Q: What does ML-DFT (r2SCAN) give for Ti(TeO3)2 [P21/c, No. 14]?
A: The mean electron effective mass is 1.36 m_e.

Q: What does ML-DFT (r2SCAN) give for CaIn2HfO6 [R3]?
A: The mean electron effective mass is 0.37 m_e.

Q: What does ML-r²SCAN+rVV10 give for Ba2GeAs2 [P21/c, No. 14]?
A: The mean electron effective mass is 0.62 m_e.

Task: estimate the ML-r²SCAN+U result for the zinc copper tungsten fluoride Zn3CuW4F24 [C2, No. 5].
Answer: mean electron effective mass 17.4 m_e

Q: What does ML-r²SCAN+rVV10, without spin-orbit coupling, over all directions give for MgTi2O2(AsO4)2 [P21/c]?
A: The mean electron effective mass is 6.4 m_e.

Q: What does ML-r²SCAN+rVV10 give for K2H12IBrN4 [C2/c, No. 15]?
A: The mean electron effective mass is 0.42 m_e.

Q: What does ML-r²SCAN+rVV10 give for the tantalum iridium sulfide TaIrS4 [Pmn21, No. 31]?
A: The mean electron effective mass is 1.10 m_e.

Q: What does ML-r²SCAN+rVV10 give for the thallium niobium bromide Tl2NbBr6 [P21/c, No. 14]?
A: The mean electron effective mass is 2.23 m_e.

Task: estimate the ML-r²SCAN+rVV10 result for C26H20N2 [C2, No. 5].
Answer: mean electron effective mass 4.6 m_e

Task: estimate the ML-r²SCAN+rVV10 result for C24H31KN4O16 [P-1, No. 2].
Answer: mean electron effective mass 13.4 m_e

Q: What does ML-r²SCAN+U give for the lutetium nickel oxide Lu2NiO5 [P212121, No. 19]?
A: The mean electron effective mass is 5.3 m_e.

Q: What does ML-DFT (r2SCAN) give for Dy2(CN2)3 [C2/m, No. 12]?
A: The mean electron effective mass is 0.91 m_e.

Task: estimate the ML-DFT (r2SCAN) result for the bismuth gallium oxide Bi3Ga5O12 [Ia-3d, No. 230].
Answer: mean electron effective mass 2.05 m_e

Q: What does ML-DFT (r2SCAN) give for the strontium titanium fluoride SrTiF6 [P2/c, No. 13]?
A: The mean electron effective mass is 20.2 m_e.

Q: What does ML-r²SCAN+rVV10 give for LaPoBr [Pmmn, No. 59]?
A: The mean electron effective mass is 1.27 m_e.

Q: What does ML-r²SCAN, over all directions give for NaLiTe [Pnma]?
A: The mean electron effective mass is 0.260 m_e.

Q: What does ML-r²SCAN+rVV10 give for UC10O2N2H10Cl4 [P-1]?
A: The mean electron effective mass is 27.3 m_e.

Q: What does ML-r²SCAN+rVV10 give for CsBaAsS4 [Pnma]?
A: The mean electron effective mass is 0.77 m_e.

Q: What does ML-DFT (r2SCAN) give for Ba2SrMg2NpN5 [R-3m]?
A: The mean electron effective mass is 1.58 m_e.

Q: What does ML-r²SCAN+rVV10 give for Si15H9C21Br3O7 [P21, No. 4]?
A: The mean electron effective mass is 2.41 m_e.

Task: estimate the ML-DFT (r2SCAN) result for H2Zr(IO3)6 [R-3, No. 148].
Answer: mean electron effective mass 2.18 m_e

Task: estimate the ML-DFT (r2SCAN) result for Rb6Ta2NbO9F3 [I-4].
Answer: mean electron effective mass 0.93 m_e

Q: What does ML-DFT (r2SCAN) give for Ge(AsF3)(AsF6)2 [P212121, No. 19]?
A: The mean electron effective mass is 3.0 m_e.

Task: estimate the ML-r²SCAN+rVV10 result for Na5InBr6 [C2/m].
Answer: mean electron effective mass 0.72 m_e

Task: estimate the ML-r²SCAN+rVV10 result for SrLaAgTeS2 [Imm2, No. 44].
Answer: mean electron effective mass 0.72 m_e

Task: estimate the ML-r²SCAN+rVV10 result for the magnesium mercury sulfide MgHg2S3 [Imm2, No. 44].
Answer: mean electron effective mass 0.134 m_e

Q: What does ML-r²SCAN+rVV10 give for BaEuBr2F2 [P4mm, No. 99]?
A: The mean electron effective mass is 0.57 m_e.

Task: estimate the ML-DFT (r2SCAN) result for the cerium gallium oxide Ce3GaO6 [P21212, No. 18].
Answer: mean electron effective mass 0.95 m_e

Q: What does ML-DFT (r2SCAN) give for NaRbGeF6 [P312, No. 149]?
A: The mean electron effective mass is 0.66 m_e.

Task: estimate the ML-DFT (r2SCAN) result for the thallium silver oxide TlAg3O2 [Pbcn, No. 60].
Answer: mean electron effective mass 0.75 m_e

Task: estimate the ML-r²SCAN+U result for RbK2Mn(PO4)2 [C2/m].
Answer: mean electron effective mass 6.9 m_e

Q: What does ML-r²SCAN+rVV10 give for KThSb2Se6 [P21/c, No. 14]?
A: The mean electron effective mass is 0.53 m_e.